Formula; Space group; Case; Theory; Remark; Result
Fm-3m K2O(111) on R-3m Bi2Se3(0001), fit 2; -; -; ML-r²SCAN+rVV10 with HSE06 band edges; -; VBO (film relative to the substrate) 0.56 eV
BaCa5SnO7; R-3; -; ML-r²SCAN; -; ion-clamped dielectric constant 4.29
Pb3SiO8; Immm; -; ML-HSE06; -; predicted Eg 0.58 eV
lithium orthoniobate; Pnma; -; ML-r²SCAN; -; hole eff. mass 6.0 m_0
crystalline W3Al on amorphous ZrO2; -; -; ML-r²SCAN; "a learned potential made the glass; this method failed a lab check"; effective work function 3.93 eV
amorphous S-Ge-Te-Se (31 at.% Ge, 22 at.% Te and 8 at.% Se, balance S); -; -; ML-r²SCAN+D3; a learned potential made the glass; ΔEf -0.15 eV per atom
film of MnPS3 (001) on MgF2 (100), coincidence cell 3; -; -; ML-r²SCAN+rVV10 with HSE06 band edges; -; VBO (film relative to the substrate) 4.85 eV
Cu2Au3Al2; C2/m; -; ML-r²SCAN; -; ΔHf -0.23 eV per atom
Sr3Bi4O9; P21/m; -; ML-r²SCAN; -; clamped-ion permittivity ε∞ computed with the r2SCAN functional 4.41
Na2CaPbO4; P2/m; -; ML-r²SCAN; -; electron effective mass m* 0.40 m_0
film of CaS (100) on MgCl2 (0001); -; -; ML-r²SCAN+rVV10 with HSE06 band edges; -; VBO (film relative to the substrate) 3.91 eV
Cmc21 Sr2Nb2O7(010) on I41/amd TiO2(112); -; -; ML-r²SCAN+rVV10 with HSE06 band edges; -; VBO (film relative to the substrate) -0.08 eV
CaZnOS; Cmc21; -; ML-HSE06; -; electron effective mass m* 0.31 m_0
La3Ni on amorphous Al2O3; -; -; ML-r²SCAN; "a learned potential made the glass; this method failed a lab check"; effective work function 3.39 eV
amorphous yttrium strontium silicon oxide (Y0.42Sr0.41Si0.17O1.38); -; -; ML-r²SCAN; a learned potential made the glass; ΔEf -3.35 eV per atom
interface between IrSn2 and GaAs (110); -; -; ML-r²SCAN with HSE06 band edges; this method failed a lab check; n-type Schottky barrier 0.76 eV
Dy2Cu(SO4)2(TeO3)2(11-1); P-1; from the bulk band edges; ML-HSE06; 4f levels left out; E_vac − E_VBM 8.20 eV
V3Hg5S(001); C2; -; ML-RPBE; -; energy of oxygen adsorption with the revised Perdew–Burke–Ernzerhof (RPBE) functional 1.65 eV
LiMoSe2; P-1; -; ML-HSE06; -; ion-clamped dielectric constant 11.7
KNa2BP2; I4/mmm; -; ML-r²SCAN; -; clamped-ion permittivity ε∞ computed with the r2SCAN functional 4.28
zinc selenide; F-43m; migration of the Zn vacancy, ion charge: 2, path: the easiest; ML-r²SCAN on a learned potential's paths; -; activation barrier for hopping 1.23 eV
K2SrNdVS6; Pc; -; ML-r²SCAN+rVV10; -; electron effective mass m* 2.8 m_0
Cu2CdSiTe4; I-42m; Li atom occupying a Cd lattice site; ML-r²SCAN+rVV10 with HSE06 band edges; further charges may be stable; (0/−) charge transition level above the VBM 0.03 eV
W (110) on Ta2C (01−12); -; -; ML-r²SCAN+rVV10; this method failed a lab check; ideal work of separation 4.42 J m⁻²